Within ML-r²SCAN, Sc$_5$Co$_3$Si$_4$C$_2$O$_{17}$ in P2$_1$ is found to have a m$_e$* of 21.4 mₑ. The (0001) surface of Zr7Ge3C9 in P63/mmc was studied in ML-r²SCAN, where its surface formation energy equals 0.71 J m-2. Ba$_3$FeRhO$_6$ in R$\bar{3}$c was studied in ML-r²SCAN, where its bulk elastic modulus equals 116 GPa. Within ML-r²SCAN, Ra(BrO3)2 in C2/c is found to have a m$_e$* of 1.91 mₑ. Within ML-r²SCAN, NbSn$_3$C$_6$ in Pm$\bar{3}$m is found to have a predicted E$_{gap}$ of 0.00 eV. Ti$_3$Ga$_4$Al$_2$ in P$\bar{3}$m1 was studied in ML-r²SCAN, where its Drude plasma frequency equals 3.15 eV. Within ML-r²SCAN+rVV10, TlCd$_2$Cl$_5$ in P2$_1$/c (remark: without LO-TO splitting) is found to have a top zone-centre optical mode of 269 cm-1. Diffusion of interstitial Co in ordered CoSb$_{0.75}$P$_{0.25}$ in P$\bar{4}$3m (ion charge: 3, path: the easiest) was studied in ML-r²SCAN+rVV10 on a learned potential's paths, where its migration energy barrier equals 1.08 eV. Within ML-r²SCAN, K$_2$Nb$_2$O$_5$ in P4/mmm is found to have a bulk elastic modulus of 171 GPa. Within ML-r²SCAN, SrZn(CN$_2$)$_2$ in I$\bar{4}$2d is found to have a heat of formation of -0.55 eV per atom. Within ML-HSE, the (111) surface of Ba$_2$Pa$_6$O$_{15}$(TeO$_3$)$_2$ in C2/m (from the bulk band edges) is found to have an E$_{vac}$ − E$_{VBM}$ of 7.03 eV. Within ML-r²SCAN+rVV10, InSnAsS in P3m1 is found to have a bulk elastic modulus of 29.9 GPa. O$_{i}$ in BaAl$_4$O$_7$ in Pmn2$_1$ (under the most favorable growth conditions for the defect) was studied in ML-r²SCAN with HSE06 band edges (remark: further charges may be stable), where its midgap formation energy equals 1.95 eV. Within ML-r²SCAN+rVV10, Na$_2$CaMgBi$_2$ in Pmc2$_1$ is found to have a heat of formation of -0.68 eV per atom. Within ML-r²SCAN, W$_2$Fe$_5$Al in P$\bar{3}$ is found to have a Drude plasma frequency of 2.41 eV. the AgTaO$_3$/PbGeO$_3$ interface, pseudomorphic on AgNbO$_3$(001) was studied in an ML model of a dielectric-dependent hybrid+SOC (remark: this method failed a lab check), where its conduction band offset ΔE$_c$ (positive if lower in the first layer) equals -2.16 eV.